{"compound": "Au3Sn", "space_group": "Pmmn", "method": "ML-r²SCAN, quasi-harmonic to first order", "r2SCAN-calculated average linear thermal expansivity at T = 300 K [ppm/K]": 22.1}
{"compound": "La3MnNi8", "space_group": "P1", "system": "neutral Ni vacancy defect, Ni-rich limit", "method": "ML-r2SCAN", "defect formation enthalpy ΔHf [eV]": 0.56}
{"compound": "CrFe15P64(131) surface", "space_group": "C2", "system": "from the bulk band edges", "method": "ML-HSE06", "ionization potential [eV]": 5.72}
{"compound": "IrZn–ZrO2 interface", "method": "ML-r2SCAN", "remark": "a learned potential made the glass", "W_sep (unrelaxed) [J/m2]": 1.44}